crystal & space group & system & functional & remark & result \\
\hline
Cu$_2$CdBr$_4$ & I$\bar{4}$2m, tetragonal & (101) surface plane & ML-r²SCAN+rVV10 & - & surface energy 0.24 J/m2 \\
a-Zn$_{0.5}$B$_{0.35}$Zr$_{0.15}$O$_x$N$_y$ (N/(N+O) = 0.47) & - & - & ML-r²SCAN+rVV10 & a learned potential made the glass & Young's modulus 99 GPa \\
Ni$_2$GeAl & P4/mmm, tetragonal & - & ML-DFT-r2SCAN & - & formation energy -0.34 eV/atom \\
Ti$_4$TaAlC$_2$ & P$\bar{6}$m2, hexagonal & - & ML-DFT-r2SCAN & - & bulk modulus 164 GPa \\
Lu$_2$Sc$_5$Fe$_5$ & Amm2, orthorhombic & - & ML-DFT-PBEsol & - & resistivity at 300 K 129 μΩ cm \\
BaZr/hafnium oxide stack, with 7 O/nm² at the interface & - & - & ML-DFT-r2SCAN & a learned potential made the glass & unrelaxed work of separation 2.88 J/m² \\
LaOF & R-3m & F vacancy & ML-DFT-HSE06 & further charges may be stable & transition level above valence band (0/-1) 5.31 eV \\
Y$_2$ScAl$_2$CoO$_9$ & C2/m, monoclinic & - & ML-DFT-HSE06 & - & estimated band gap 4.30 eV \\
MgTa$_3$Ti$_{11}$B$_{25}$ & P$\bar{4}$3m, cubic & (110) surface plane & ML-DFT-r2SCAN & - & work function 4.26 eV \\
Yb$_3$Si$_5$/c-BN(110) stack & - & - & ML-DFT-r2SCAN & - & interface energy 3.41 J/m² \\
NiGa5 & I4/mcm & - & ML-DFT-r2SCAN & - & formation energy -0.15 eV/atom \\
Be$_6$BPO$_4$N$_4$ & P$\bar{4}$2m, tetragonal & (210) surface plane & ML-r²SCAN+U & - & ionization potential 5.79 eV \\
single-layer bismuth oxybromide/tantalum disulfide & - & - & ML-r²SCAN+rVV10 with HSE06 band edges & this method failed a lab check & electron barrier 1.23 eV \\
In$_3$HfF$_9$ & Cc, monoclinic & - & ML-DFT-HSE06 & - & electronic permittivity 2.97 \\
Pb$_2$Ta$_2$O$_7$ & Fd$\bar{3}$m, cubic & - & ML-PBE0 & - & static dielectric constant 184 \\
In0.6875Ga0.3125As/In0.6875Al0.125Ga0.1875As on InP(001) & - & - & ML-HSE06 with spin–orbit coupling & this method failed a lab check & hole barrier from the first layer into the second 0.07 eV \\
Sn & I4$_1$/amd, tetragonal & isolated Cu impurity & ML-DFT-r2SCAN & - & heat of solution from its element 0.75 eV \\
Li$_5$Cd$_4$In$_2$VS$_{12}$ & C2, monoclinic & - & ML-DFT-r2SCAN & - & formation energy -1.03 eV/atom \\
a-Al$_2$O$_3$-Y$_2$O$_3$-Ta$_2$O$_5$ (35 mol% Y$_2$O$_3$ and 14 mol% Ta$_2$O$_5$, balance Al$_2$O$_3$) & - & - & ML-DFT-HSE06 & a learned potential made the glass & estimated gap with tail states 5.20 eV \\
Ti10Ga6C & P-31m & - & ML-DFT-r2SCAN & without LO-TO splitting & highest zone-center phonon 531 cm-1 \\
Aea2 Si2CN4(100) on I-43m Ca4Al6O13(100) & - & - & ML-r²SCAN+rVV10 with HSE06 band edges & - & valence offset (film less substrate) 0.54 eV \\
Ca$_3$V/hafnium oxide stack & - & - & ML-DFT-r2SCAN & a learned potential made the glass & unrelaxed work of separation 3.02 J/m² \\
Ga$_2$O$_3$ & R$\bar{3}$c, rhombohedral & point defect H$_\text{i}$ & ML-r²SCAN with HSE06 band edges & further charges may be stable & transition level above valence band (+1/0) 4.57 eV \\
Li$_4$Sn$_3$Se$_8$ & P4$_1$32, cubic & (100) surface plane & ML-r²SCAN+rVV10 & - & ionization potential 5.85 eV \\